Rough figures, taken from calculations and perturbed at random

crystal & space group & system & method & remark & result \\
\hline
hafnium dioxide & Pca21 & (Mg_Hf–H_i) defect complex & approximate DFT-HSE06 & the host may rearrange around Mg_Hf–H_i(+1) & (+/−) transition level above the valence band 1.47 eV \\
wurtzite GaN & P63mc & P on N's site next to interstitial H & approximate DFT-HSE06 & - & association energy (Fermi energy at the conduction band edge, > 0 is attractive) -0.04 eV \\